Machine-learning estimates, not calculations

We ran estimated HSE06 on the first-neighbour pair formed by the C-on-Ga substitution and a single Cl atom replacing P in zinc-blende GaP and found that its binding energy (positive if they attract) (C_Ga(+1) + Cl_P(+2) → C_Ga–Cl_P(+3)) is -0.12 eV.
When the H interstitial with Zr occupying one Ge site as its nearest neighbour in zinc-blende SiGe (an ordered alloy) is calculated with estimated HSE06, the binding energy (positive if they attract) (Zr_Ge(0) + H_i(-1) → Zr_Ge–H_i(-1)) is 0.44 eV.